{"compound": "Mo(111)/monolayer Sb₂Te₃ junction", "method": "ML-r2SCAN+rVV10", "unrelaxed separation energy per unit area [J m⁻²]": 3.24}
{"compound": "Cu₃Au(111)/monolayer ZrNCl junction", "method": "ML-r2SCAN+rVV10", "unrelaxed separation energy per unit area [J m⁻²]": 0.35}
{"compound": "monolayer h-BN on Fe(110)", "method": "ML-r2SCAN+rVV10", "unrelaxed separation energy per unit area [J m⁻²]": 1.15}
{"compound": "Ga(010)/monolayer TiS₃ junction", "method": "ML-r2SCAN+rVV10", "unrelaxed separation energy per unit area [J m⁻²]": 1.04}
{"compound": "As(011̄2)/monolayer phosphorene junction", "method": "ML-r2SCAN+rVV10", "unrelaxed separation energy per unit area [J m⁻²]": 0.39}
{"compound": "Tl(0001)/monolayer ZrS₂ junction", "method": "ML-r2SCAN+rVV10", "unrelaxed separation energy per unit area [J m⁻²]": 0.64}
{"compound": "Ag(111)/monolayer SnSe₂ junction", "method": "ML-r2SCAN+rVV10", "unrelaxed separation energy per unit area [J m⁻²]": 1.04}
{"compound": "monolayer BiOBr on Rh(110)", "method": "ML-r2SCAN+rVV10", "unrelaxed separation energy per unit area [J m⁻²]": 0.84}
{"compound": "WSi₂(110)/monolayer GeSe junction", "method": "ML-r2SCAN+rVV10", "unrelaxed separation energy per unit area [J m⁻²]": 1.59}
{"compound": "monolayer PbI2 on NiSi2(110)", "method": "ML-r2SCAN+rVV10", "unrelaxed separation energy per unit area [J m⁻²]": 0.26}
{"compound": "V(110)/monolayer arsenene junction", "method": "ML-r2SCAN+rVV10", "unrelaxed separation energy per unit area [J m⁻²]": 2.90}
{"compound": "monolayer PdSe2 on Pb(111)", "method": "ML-r2SCAN+rVV10", "unrelaxed separation energy per unit area [J m⁻²]": 0.48}
{"compound": "PtTe₂/monolayer α-In₂Se₃ (octahedral In down) junction", "method": "ML-r2SCAN+rVV10", "unrelaxed separation energy per unit area [J m⁻²]": 0.35}
{"compound": "Cu(111)/monolayer SnS₂ junction", "method": "ML-r2SCAN+rVV10", "unrelaxed separation energy per unit area [J m⁻²]": 1.96}
{"compound": "Bi(011̄2)/monolayer SnSe₂ junction", "method": "ML-r2SCAN+rVV10", "unrelaxed separation energy per unit area [J m⁻²]": 0.41}
{"compound": "Co(0001)/monolayer SnS₂ junction", "method": "ML-r2SCAN+rVV10", "unrelaxed separation energy per unit area [J m⁻²]": 3.56}
{"compound": "Pt(100)/monolayer antimonene junction", "method": "ML-r2SCAN+rVV10", "unrelaxed separation energy per unit area [J m⁻²]": 2.43}
{"compound": "ZrN(100)/monolayer PtTe₂ junction", "method": "ML-r2SCAN+rVV10", "unrelaxed separation energy per unit area [J m⁻²]": 1.38}
{"compound": "TiN(100)/monolayer GeS junction", "method": "ML-r2SCAN+rVV10", "unrelaxed separation energy per unit area [J m⁻²]": 0.81}
{"compound": "CoSi₂(111)/monolayer WSe₂ junction", "method": "ML-r2SCAN+rVV10", "unrelaxed separation energy per unit area [J m⁻²]": 0.38}
{"compound": "Al(100)/monolayer MoTe₂ junction", "method": "ML-r2SCAN+rVV10", "unrelaxed separation energy per unit area [J m⁻²]": 0.41}
{"compound": "AuAl₂(111)/monolayer arsenene junction", "method": "ML-r2SCAN+rVV10", "unrelaxed separation energy per unit area [J m⁻²]": 0.78}
{"compound": "monolayer HfS2 on Mg(10-10)", "method": "ML-r2SCAN+rVV10", "unrelaxed separation energy per unit area [J m⁻²]": 0.83}
{"compound": "TiTe₂/monolayer SnS junction", "method": "ML-r2SCAN+rVV10", "unrelaxed separation energy per unit area [J m⁻²]": 0.33}
{"compound": "monolayer α-In2Se3 (octahedral In down) on CoSi2(111)", "method": "ML-r2SCAN+rVV10", "unrelaxed separation energy per unit area [J m⁻²]": 1.21}
{"compound": "Hf(0001)/monolayer HfSe₂ junction", "method": "ML-r2SCAN+rVV10", "unrelaxed separation energy per unit area [J m⁻²]": 1.97}
{"compound": "TiN(100)/monolayer SnS junction", "method": "ML-r2SCAN+rVV10", "unrelaxed separation energy per unit area [J m⁻²]": 0.74}
{"compound": "VSe₂/monolayer SnO junction", "method": "ML-r2SCAN+rVV10", "unrelaxed separation energy per unit area [J m⁻²]": 0.24}
{"compound": "Ir(100)/monolayer GaS junction", "method": "ML-r2SCAN+rVV10", "unrelaxed separation energy per unit area [J m⁻²]": 1.44}
{"compound": "Sn(100)/monolayer WSi₂N₄ junction", "method": "ML-r2SCAN+rVV10", "unrelaxed separation energy per unit area [J m⁻²]": 0.33}
{"compound": "CoSi₂(110)/monolayer GaTe junction", "method": "ML-r2SCAN+rVV10", "unrelaxed separation energy per unit area [J m⁻²]": 0.65}
{"compound": "TaS₂/monolayer SnS₂ junction", "method": "ML-r2SCAN+rVV10", "unrelaxed separation energy per unit area [J m⁻²]": 0.24}